Estimates for ideal, clean interfaces

Within ML-predicted r2SCAN+rVV10, a film of La(001) on Al-terminated 211 MAX-structured Ti2AlC(0001) (remark: this method has passed no lab check, and failed one on pairs that react) is found to have a reversible work per unit area to separate the interface into two free surfaces of 1.95 J/m².
Within ML-predicted r2SCAN+rVV10, a film of cubic Li2S(110) on cubic BeS(110) is found to have a work per unit area to separate the interface into two free surfaces of 0.32 J/m².
a film of tetragonal W5Si3(101) on antiperovskite Sr3BiN(110) was studied in ML-predicted r2SCAN+rVV10 (remark: this method failed a lab check: work of separation), where its work per unit area to separate the interface into two free surfaces equals 1.43 J/m².
Pm-3m LuMg(110) on Fm-3m K2S(111) was studied in ML-predicted r2SCAN+rVV10 (remark: this method failed a lab check: work of separation), where its work per unit area to separate the interface into two free surfaces equals 0.43 J/m².
Within ML-predicted r2SCAN+rVV10, a film of Ta(110) on olivine-structured BeAl2O4(100) (remark: this method failed a lab check: a work of adhesion's change between two substrates) is found to have a reversible work per unit area to separate the interface into two free surfaces of 2.01 J/m².
a film of D8m V5Si3(101) on orthorhombic InI(001) was studied in ML-predicted r2SCAN+rVV10 (remark: this method failed a lab check: work of separation), where its work per unit area to separate the interface into two free surfaces equals 1.39 J/m².
Within ML-predicted r2SCAN+rVV10, Im-3m Cr(111) on Fd-3m LaRu2(111) is found to have a work per unit area to separate the interface into two free surfaces of 3.47 J/m².
Within ML-predicted r2SCAN+rVV10, a film of cubic V3Si(100) on cubic Ag2O(100) (remark: this method failed a lab check: work of separation) is found to have a work per unit area to separate the interface into two free surfaces of 4.61 J/m².
Within ML-predicted r2SCAN+rVV10, a film of D03 LaMg3(110) on rutile RuO2(110) is found to have a work per unit area to separate the interface into two free surfaces of 4.32 J/m².
Within ML-predicted r2SCAN+rVV10, a film of hexagonal Tm(10-11) on α-Pt2Si(101) is found to have a work per unit area to separate the interface into two free surfaces of 4.06 J/m².
Within ML-predicted r2SCAN+rVV10, a film of α-Al(110) on tetragonal Y2BiO2(001) is found to have a work per unit area to separate the interface into two free surfaces of 2.02 J/m².
a film of NiAl(110) on lithium niobate-structured LiTaO3(10−10) was studied in ML-predicted r2SCAN+rVV10 (remark: this method failed a lab check: a work of adhesion's change between two substrates), where its reversible work per unit area to separate the interface into two free surfaces equals 1.02 J/m².
R3c BiFeO3(11-20) on P-43m Cu3TaS4(110) was studied in ML-predicted r2SCAN+rVV10, where its work per unit area to separate the interface into two free surfaces equals 1.01 J/m².
a film of W(110) on fluorite-structured SrF2(111) was studied in ML-predicted r2SCAN+rVV10 (remark: this method failed a lab check: a work of adhesion's change between two substrates), where its reversible work per unit area to separate the interface into two free surfaces equals 0.62 J/m².
a film of B1 KI(100) on wurtzite CuI(10-10) was studied in ML-predicted r2SCAN+rVV10, where its work per unit area to separate the interface into two free surfaces equals 0.21 J/m².
a film of rhombohedral As(0001) on rhombohedral TlBiS2(10-14) was studied in ML-predicted r2SCAN+rVV10 (remark: this method failed a lab check: work of separation), where its work per unit area to separate the interface into two free surfaces equals 0.35 J/m².